Estimates from a network trained on simulations (not first-principles results).

ML-r2SCAN+rVV10 with HSE06 band edges run on GeSnS₃ (C2/m), fluorine substitutional on sulfur (remark: further charges may be stable) finished: transition level above valence band (+1/0) = 0.94 eV
ML-HSE06 hybrid DFT run on Ga3O3(AsO4) (R3m), interstitial O (remark: further charges may be stable) finished: transition level above valence band (+1/0) = 1.86 eV
ML-HSE06 hybrid DFT run on YNbO₄ (I4₁/a), niobium-on-yttrium antisite defect (remark: further charges may be stable) finished: transition level above valence band (+1/0) = 4.20 eV
ML-r2SCAN with HSE06 band edges run on Al₈SbAs₇ (F4̄3m), magnesium substitutional on aluminum (remark: further charges may be stable) finished: transition level above valence band (+1/0) = 0.07 eV
ML-r2SCAN+rVV10 with HSE06 band edges run on ZnAlAsSe (R3m), Se on As's site (remark: further charges may be stable) finished: transition level above valence band (+1/0) = 2.43 eV
ML-r2SCAN with HSE06 band edges run on LuNbO₄ (I4₁/amd), copper interstitial defect (remark: further charges may be stable) finished: transition level above valence band (+1/0) = 4.31 eV
ML-r2SCAN with HSE06 band edges run on Ti₃Si₇O₂₀ (Cmmm), hydrogen interstitial defect (remark: further charges may be stable) finished: transition level above valence band (+1/0) = 3.40 eV
ML-HSE06 hybrid DFT run on Bi₄Ti₄O₁₃Se (I4̄), fluorine substitutional on oxygen (remark: further charges may be stable) finished: transition level above valence band (+1/0) = 2.27 eV
ML-r2SCAN with HSE06 band edges run on GdB₃O₆ (R3̄c), silicon substitutional on boron (remark: further charges may be stable) finished: transition level above valence band (+1/0) = 3.88 eV
ML-HSE06 hybrid DFT run on Cs4HgGa12Sb6P4 (I-43m), Fe on Sb's site (remark: further charges may be stable) finished: transition level above valence band (+1/0) = 0.01 eV
ML-HSE06 hybrid DFT run on K₂CaCdSb₂ (P4̄m2), calcium-site vacancy (remark: further charges may be stable) finished: transition level above valence band (+1/0) = 0.24 eV
ML-DD-RSH-CAM run on WS₂ (R3m), tungsten interstitial (remark: further charges may be stable) finished: transition level above valence band (+1/0) = 1.05 eV